Surrogate-model predictions

We ran surrogate r²SCAN+rVV10 on Pm-3m ZrRh3(111) on R-3 NaBiO3(0001) (remark: this method failed a lab check: work of separation) and found that its work of separation W_sep is 4.32 J/m2.
We ran surrogate r²SCAN+rVV10 on a pyrite-type PdSb2(110)/trigonal CuScS2(11-20) junction (remark: this method failed a lab check: work of separation) and found that its work of separation W_sep is 0.99 J/m2.
We ran surrogate r²SCAN+rVV10 on Fm-3m ZrO2(110) on R-3c Ga2O3(01-12) and found that its work of separation W_sep is 2.03 J/m2.
When a hexagonal SrAg5(0001)/3C-Ag(100) junction is calculated with surrogate r²SCAN+rVV10, the work of separation W_sep is 2.14 J/m2.
We ran surrogate r²SCAN+rVV10 on a trigonal ZrSe2(0001)/tetragonal Cu2ZnGeSe4(101) junction and found that its work of separation W_sep is 0.21 J/m2.
We ran surrogate r²SCAN+rVV10 on a tetragonal Ni2B(101)/hexagonal YSi2(10-10) junction and found that its work of separation W_sep is 4.18 J/m2.
We ran surrogate r²SCAN+rVV10 on P6/mmm TaB2(10-12) on Pmn21 Cu2HgSiS4(010) (remark: this method failed a lab check: work of separation) and found that its work of separation W_sep is 2.27 J/m2.
When an A15 Nb3Te(110)/rhombohedral B6P(10-11) junction is calculated with surrogate r²SCAN+rVV10 (remark: this method failed a lab check: work of separation), the work of separation W_sep is 5.66 J/m2.
When a cubic VN(100)/orthorhombic LaRh(111) junction is calculated with surrogate r²SCAN+rVV10, the work of separation W_sep is 1.92 J/m2.
When an α-Ti3SiC2(0001)/hexagonal GaN(10-10) junction is calculated with surrogate r²SCAN+rVV10 (remark: this method failed a lab check: work of separation), the work of separation W_sep is 4.02 J/m2.
When an antifluorite Na2O(111)/InSe(0001) [P6_3/mmc] junction is calculated with surrogate r²SCAN+rVV10, the work of separation W_sep is 0.33 J/m2.
When a cubic YIr2(110)/hexagonal LaCu2(10-11) junction is calculated with surrogate r²SCAN+rVV10, the work of separation W_sep is 3.28 J/m2.
We ran surrogate r²SCAN+rVV10 on CoAl(110) on top of Sr-terminated SrVO3(001) (cubic perovskite structure) (remark: this method has passed no lab check, and failed one on pairs that react) and found that its work of separation W_sep is 1.09 J/m2.
When a hexagonal Ti(0001)/tetragonal SnO2(100) junction is calculated with surrogate r²SCAN+rVV10 (remark: this method failed a lab check: work of separation), the work of separation W_sep is 5.81 J/m2.
When R-3m NaYS2(10-14) on Fm-3m SrO(100) is calculated with surrogate r²SCAN+rVV10, the work of separation W_sep is 0.7 J/m2.
When a C49 HfGe2(010)/trigonal La2O2S(01-11) junction is calculated with surrogate r²SCAN+rVV10 (remark: this method failed a lab check: work of separation), the work of separation W_sep is 0.99 J/m2.